| Formula | Space group | Case | Functional | Remark | Result |
|---|---|---|---|---|---|
| Pb<sub>2</sub>FeBa<sub>3</sub>Se<sub>7</sub> | Pbca, No. 61 | - | ML-r2SCAN+rVV10 | - | mean electron mass 6.4 electron masses |
| (210) ZnDy<sub>2</sub>SrO<sub>5</sub> surface | Pna2<sub>1</sub>, No. 33 | - | ML-DFT (r2SCAN) | - | surface energy 1.24 J/m² |
| CrBiBPTe<sub>6</sub> | P1, No. 1 | calculated at 300 K | ML-DFT (r2SCAN) | - | isotopically pure lattice thermal conductivity 1.84 W/(m K) |
| Bi<sub>2</sub>ZnCa<sub>2</sub> | Cmc2<sub>1</sub>, No. 36 | Bi self-interstitial | ML-r2SCAN+rVV10 with HSE06 band edges | further charges may be stable | transition level above valence band (+1/0) 0.13 eV |
| InGaAs<sub>2</sub>(001)/NbSi<sub>2</sub> interface | - | - | ML-DFT (r2SCAN) | - | interface energy 1.44 J/m² |
| (010) SnIn<sub>5</sub> surface | Cmcm, No. 63 | - | ML-DFT (r2SCAN) | - | surface energy 0.31 J/m² |
| (100) Re<sub>4</sub>Ir<sub>4</sub>Lu surface | P2/c, No. 13 | - | ML-DFT (r2SCAN) | - | adsorption energy of CO by r2SCAN -2.42 eV |
| Mg4USb3Pd20 | C2/m | - | ML-DFT (r2SCAN) | - | shear modulus 44.8 GPa |